Properties predicted by machine learning for known or invented materials

crystal & symmetry & functional & r²SCAN bandgap excluding SOC [eV] \\
\hline
Rb$_{2}$Zn$_{2}$Mo$_{3}$O$_{12}$ & P1 & ML-r2SCAN meta-GGA & 4.14 \\
C10H16O5Cu3N4Se2 & C2/c & ML-r2SCAN meta-GGA & 1.00 \\
In$_{4}$P$_{3}$ & Pnnm & ML-r2SCAN meta-GGA & 0.51 \\
Na7Ta(SO4)6 & R-3 & ML-r2SCAN meta-GGA & 4.23 \\